Estimates for ideal, clean interfaces

- LaPd$_{3}$(111) (Pm$\bar{3}$m) covered by SrAg$_{5}$(0001) (P6/mmm): ML-predicted r²SCAN+rVV10 interface separation energy 2.24 J m-2
- WS$_{2}$(0001) (P6$_{3}$/mmc) covered by LaRh(001) (Cmcm): ML-predicted r²SCAN+rVV10 (remark: this method failed a lab check: work of separation) interface separation energy 1.13 J m-2